Calculated results with some random noise added

Formula; System; Theory; Transition level below conduction band (+1/0) [eV]
α-quartz SiO2; interstitial Na beside B replacing a Si atom; approximate HSE06; 7.3